At the ML-r2SCAN+rVV10 level, ML PtTe₂/AuAl₂(111) shows an unrelaxed work of separation W_sep of 0.9 J/m².

At the ML-DFT-r2SCAN level, intermetallic La₅AuGa₄Al₁₅ in I4mm, No. 107 shows an E_f of -0.5 eV per atom.

According to ML-DFT-r2SCAN, Y2Ag2Sn in P4/mbm has a shear modulus of elasticity of 31 GPa.

At the ML-DFT-r2SCAN level, intermetallic SrMg₄Sn₃ in P6₃/mmc, No. 194 shows an electrical resistivity at 300 K of 70 micro-ohm cm.